{"formula": "O11H13N5", "sg": "C2/c, #15", "xc": "ML-r²SCAN+rVV10 shifted to the HSE06 gap", "double refraction at long wavelengths": 0.20}
{"formula": "Cs2MgHfS4", "sg": "Fddd, #70", "xc": "ML-r²SCAN+rVV10 shifted to the HSE06 gap", "double refraction at long wavelengths": 0.07}
{"formula": "Ca2Sc2O5", "sg": "P4/mmm, #123", "xc": "ML-r²SCAN shifted to the HSE06 gap", "double refraction at long wavelengths": 0.03}
{"formula": "Pb6WO6(HoO3)2", "sg": "Cmcm, #63", "xc": "ML-r²SCAN+rVV10 shifted to the HSE06 gap", "double refraction at long wavelengths": 0.03}
{"formula": "BaBiAsO5", "sg": "P-1, #2", "xc": "ML-r²SCAN shifted to the HSE06 gap", "double refraction at long wavelengths": 0.06}
{"formula": "C4H12N2O8SeU", "sg": "C2/m, #12", "xc": "ML-r²SCAN+rVV10 shifted to the HSE06 gap", "double refraction at long wavelengths": 0.07}
{"formula": "Ag2BeSiS4", "sg": "I-4", "xc": "ML-r²SCAN+rVV10 shifted to the HSE06 gap", "double refraction at long wavelengths": 0.08}
{"formula": "Fr4KBeZnAs3", "sg": "Cc", "xc": "ML-r²SCAN+rVV10 shifted to the HSE06 gap", "double refraction at long wavelengths": 0.4}
{"formula": "Os2OF8", "sg": "P1, #1", "xc": "ML-r²SCAN+U+rVV10 shifted to the HSE06 gap", "double refraction at long wavelengths": 0.3}
{"formula": "K2SiO2(NH2)2", "sg": "P21/c", "xc": "ML-r²SCAN shifted to the HSE06 gap", "double refraction at long wavelengths": 0.016}
{"formula": "KLi2In3Cl6", "sg": "C2/m, #12", "xc": "ML-r²SCAN+rVV10 shifted to the HSE06 gap", "double refraction at long wavelengths": 0.04}
{"formula": "KLi2In3I6", "sg": "C2/m, #12", "xc": "ML-r²SCAN+rVV10 shifted to the HSE06 gap", "double refraction at long wavelengths": 0.04}
{"formula": "aluminium arsenite", "sg": "R-3, #148", "xc": "ML-r²SCAN+rVV10 shifted to the HSE06 gap", "double refraction at long wavelengths": 0.08}
{"formula": "C6H4P2O10Zn", "sg": "C2/c, #15", "xc": "ML-r²SCAN+rVV10 shifted to the HSE06 gap", "double refraction at long wavelengths": 0.25}
{"formula": "C26H26Br2N4O2", "sg": "P-1, #2", "xc": "ML-r²SCAN+rVV10 shifted to the HSE06 gap", "double refraction at long wavelengths": 0.4}
{"formula": "BiFe3(BO3)4", "sg": "P3121, #152", "xc": "ML-r²SCAN+U shifted to the HSE06 gap", "double refraction at long wavelengths": 0.06}